# Output of a DFT surrogate for possibly hypothetical materials

CePtBN (P4/nmm) | ML-DFT-r2SCAN | bulk modulus 176 GPa
Si₃₈.₁Bi₃.₃O₁₃.₅N₄₅.₁ glass | ML-r²SCAN with HSE06's shift (remark: a learned potential made the glass; this method failed a lab check) | predicted Tauc gap 3.92 eV
Mo-Ni-Ga compound Mo₂NiGa (Fm-3m), (331)-oriented surface | ML-DFT-r2SCAN | surface energy 2.14 J/m2
Al₀.₁₈₇₅Ga₀.₈₁₂₅P/In₀.₁₈₇₅Ga₀.₈₁₂₅P heterojunction, pseudomorphic on Al₀.₃₇₅Ga₀.₆₂₅P(001) | ML-HSE06 + SOC (remark: this method failed a lab check) | hole barrier from the first layer into the second -0.21 eV
Zn-W-In-Mg-O glass (cation ratio Zn:W:In:Mg = 45:29:16:10) | ML-DFT-r2SCAN (remark: a learned potential made the glass) | static dielectric constant 13.3
CsKNaMn4O8 (P-1) | ML-DFT-HSE06 | predicted band gap 2.91 eV
Zr2Nb2CoGe8Ir3 (P63mc) | ML-DFT-r2SCAN | plasma frequency 2.55 eV
germanium-silicon-selenium glass (23 at.% Ge, 8 at.% Si and 69 at.% Se) | ML-r²SCAN+D3 (remark: a learned potential made the glass) | predicted gap without tail states 1.79 eV
In0.5Ga0.5As/ZnSe0.875Te0.125 on InP(001) | ML-HSE06 + SOC (remark: this method failed a lab check) | electron barrier from the first layer into the second 0.60 eV
Zr₆Sc₅GeTe₄S₃ (Cmcm) | ML-DFT-r2SCAN | phonon-limited resistivity at 300 K 91 μΩ cm
Dy-Mn-Ga-Ag compound Dy₃Mn₃Ga₉Ag (I-4m2) | ML-DFT-r2SCAN | plasma frequency 2.38 eV
Ti5Sn (Cmmm), Ti and Sn on each other's sites, charge: 0 | ML-DFT-r2SCAN | energy to exchange two nearby atoms 1.12 eV
Be/H-terminated diamond(001) interface | ML-r²SCAN with HSE06 band edges (remark: this method failed a lab check) | electron barrier 4.91 eV
ZnO(0001)A (P6₃mc) grown on ScPd₃(111) (Pm-3m) | ML-r²SCAN+rVV10 (remark: this method failed a lab check) | work of separation 2.81 J/m²
amorphous Zr56Sr28N16 oxynitride with 40% N | ML-r²SCAN+rVV10 (remark: a learned potential made the glass) | density 5.03 g/cm³
Be2S7Cl6 (Pnnm), interstitial H, in the growth that favours it most | ML-r²SCAN+rVV10 with HSE06 band edges (remark: further charges may be stable) | formation energy with Fermi level in mid gap 1.35 eV
CaSc2Se4 (I-42d) | ML-DFT-r2SCAN | electronic permittivity by r2SCAN 8.8
Hg₀.₄₃₇₅Cd₀.₅₆₂₅S/In₀.₁₂₅Al₀.₈₇₅As₀.₆₂₅Sb₀.₃₇₅ heterojunction, pseudomorphic on InP(001) | ML-HSE06 + SOC (remark: this method failed a lab check) | electron barrier from the first layer into the second 1.34 eV
Na(110) on Mg2SiO4(100) (olivine structure) | ML-r²SCAN+rVV10 (remark: this method failed a lab check) | work of separation 0.71 J/m²
Tl₃YS₃ (thallium yttrium sulfide) (P2₁/m) | ML-r²SCAN and r²SCAN+rVV10 | static dielectric constant 21.3
(Al₀.₈₄La₀.₁₆)₂O₃ glass | ML-r²SCAN with HSE06's shift (remark: a learned potential made the glass; this method failed a lab check) | predicted Tauc gap 6.26 eV
(110)-oriented YSbSe₃ surface (Cmc2₁), from the bulk band edges | ML-DFT-HSE06 | ionization energy 5.35 eV
Sr₃In₂O₅Se (P4/mmm) | ML-DFT-r2SCAN | electronic permittivity 4.43
SbCu₃S₄ (Pnma) | ML-DFT-r2SCAN | formation energy -0.28 eV/atom